## CsAuSe (P6̄m2, No. 187)
ML-HSE06 results
estimated electronic band gap: 0.69 eV

## Hf(SO₃)₂ (R3, No. 146)
ML-r²SCAN+rVV10 results
hole effective mass: 2.91 m_e